Estimates for ideal, clean interfaces

According to ML-r2SCAN+rVV10, Tm(10$\bar{1}$1) deposited on FeRh(111) has a separation work of 3.75 J m⁻². According to ML-r2SCAN+rVV10, NbSb$_2$(20$\bar{1}$) deposited on Sr$_3$SnO(100) has a separation work of 1.63 J m⁻². At the ML-r2SCAN+rVV10 level, Sb(0001) deposited on Ir(111) shows a separation work of 2.08 J m⁻². According to ML-r2SCAN+rVV10, P6/mmm ThNi2(10-10) on Fm-3m Al(110) has a separation work of 4.54 J m⁻². At the ML-r2SCAN+rVV10 level, Nb(111) deposited on Li(110) shows a separation work of 1.97 J m⁻². According to ML-r2SCAN+rVV10, LaCu$_2$(0001) deposited on Tb$_2$O$_2$Te(101) (remark: this method failed a lab check: work of separation) has a separation work of 1.63 J m⁻². According to ML-r2SCAN+rVV10, Sc$_5$Ge$_3$(0001) deposited on AgBr(100) (remark: this method failed a lab check: work of separation) has a separation work of 2.03 J m⁻². At the ML-r2SCAN+rVV10 level, NbGe$_2$(10$\bar{1}$0) deposited on MgAu(100) shows a separation work of 2.16 J m⁻². According to ML-r2SCAN+rVV10, R3m NiS(11-20) on P63/mmc Be(0001) has a separation work of 1.89 J m⁻². At the ML-r2SCAN+rVV10 level, Ti$_2$GaC(0001) deposited on AlTi$_4$N$_3$(0001) shows a separation work of 5.06 J m⁻². At the ML-r2SCAN+rVV10 level, Na(110) deposited on Sn-terminated Ti$_2$SnC(0001) (211 MAX type) (remark: this method has passed no lab check, and failed one on pairs that react) shows an ideal work of separation (W$_{sep}$) of 1.4 J m⁻². According to ML-r2SCAN+rVV10, Sr$_2$Nb$_5$O$_9$(001) deposited on BeTe(110) (remark: this method failed a lab check: work of separation) has a separation work of 0.82 J m⁻².